AgTaO(SeO3)2 (space group Cmcm) by ML-r²SCAN and r²SCAN+rVV10 → ε(0) 25
bilayer VO(OH)2 by ML-r²SCAN+rVV10 (remark: this method failed a lab check) → work of separation 0.93 J m⁻²
Ni2Al2Ge (space group P-3m1, trigonal), (0001) facet by an ML model of the study of adsorption in HSE06+D4 (starting from r²SCAN's structures) → H adsorption energy (HSE06+D4) -0.5 eV
film of Li2S (111) [Fm-3m] on LaNi2 (100) [Fd-3m] by ML-r²SCAN+rVV10 (remark: this method failed a lab check) → work of separation 1.1 J m⁻²
Cs3V5O14 (space group P31m) by ML-r2SCAN → hole effective mass mh* 6 mₑ
H9C18NF9 (space group Pm, monoclinic) by ML-r²SCAN+rVV10 → electron effective mass m* 4 mₑ
La8Fe7Te7SO43 (space group P-31c, trigonal), 300 K by ML-r2SCAN → kL (no isotope scattering) 4 W/(m K)
Bi2OS2 (space group P4/nmm, tetragonal), (100) facet by ML-r2SCAN → E_surf 0.4 J m⁻²
BaGeN3 (space group C2/m, monoclinic) by ML-r²SCAN and HSE06 → ε(0) 12
C18H11BrN2S (space group P-1, triclinic) by ML-HSE06 → estimated band gap 3.0 eV
SrSn3Nb8O24 (space group P1, triclinic), temperature: 300 by ML-r2SCAN → average LTC at 300 K excluding isotope scattering, from r2SCAN Boltzmann transport calculations 1.6 W/(m K)
Y2Sn3 (space group P-1, triclinic) by ML-r2SCAN → elastic shear modulus 31 GPa
Fm-3m Li2O(111) on Fm-3m CsF(110) by ML-r²SCAN+rVV10 with HSE06 band edges → valence band offset (Li2O relative to CsF) 2.8 eV
amorphous Si84B16 oxynitride with 71% N by ML-r²SCAN with HSE06's shift (remark: a learned potential made the glass; this method failed a lab check) → estimated optical gap E_opt from Tauc extrapolation 4.7 eV
Li3Ga5Ag2I20 (space group P21/c, monoclinic), (001) facet by ML-r²SCAN+rVV10 → E_surf 0.1 J m⁻²
BaY2Mg2In4Rh6 (space group Fddd, orthorhombic) by ML-HSE06 → estimated band gap 0.0 eV